Er(0001)/W₂C(101) interface / ML-r2SCAN+rVV10 (remark: this method failed a lab check) / work of separation W_sep 4.18 J m⁻²
ErAs(100)/Ti₆Ge₅(110) interface / ML-r2SCAN+rVV10 (remark: this method failed a lab check) / work of separation W_sep 1.63 J m⁻²
R-3m PtCoO2(0001) on Fm-3m HfO2(111) / ML-r2SCAN+rVV10 (remark: this method failed a lab check) / work of separation W_sep 2.69 J m⁻²
LuPO₄(100)/Li₂S(111) interface / ML-r2SCAN+rVV10 (remark: this method failed a lab check) / work of separation W_sep 0.59 J m⁻²
Fm-3m Ir(100) on Cmcm ZrSi2(010), fit 3 / ML-r2SCAN+rVV10 (remark: this method failed a lab check) / work of separation W_sep 6.27 J m⁻²
CdP₂(100)/Cu₂WS₄(001) interface / ML-r2SCAN+rVV10 (remark: this method failed a lab check) / work of separation W_sep 0.36 J m⁻²
Cu₁₅Si₄(100)/triclinic HfZrO₄(001) [baddeleyite (001)] interface / ML-r2SCAN+rVV10 (remark: this method failed a lab check) / work of separation W_sep 1.22 J m⁻²
TiAl(101)/Mo₅Si₃(101) interface / ML-r2SCAN+rVV10 (remark: this method failed a lab check) / work of separation W_sep 4.22 J m⁻²
ZnTe(110)/TaTe₄(100) interface / ML-r2SCAN+rVV10 (remark: this method failed a lab check) / work of separation W_sep 0.28 J m⁻²
Nb(100)/NaHF₂(112̄0) interface, coincidence cell 3 / ML-r2SCAN+rVV10 (remark: this method failed a lab check) / work of separation W_sep 0.69 J m⁻²
BaS₃(101)/AuZn(100) interface, coincidence cell 2 / ML-r2SCAN+rVV10 (remark: this method failed a lab check) / work of separation W_sep 1.25 J m⁻²
Cs₂ZrCl₆(100)/Bi₂TeO₆(010) interface / ML-r2SCAN+rVV10 (remark: this method failed a lab check) / work of separation W_sep 0.30 J m⁻²